At the ML-r2SCAN+rVV10 with HSE06 band edges level, the Pa3̄ ZnSe₂(100)/I4₁/amd Mg₂NF(001) interface shows an Ev(ZnSe₂) - Ev(Mg₂NF) of 0.56 eV.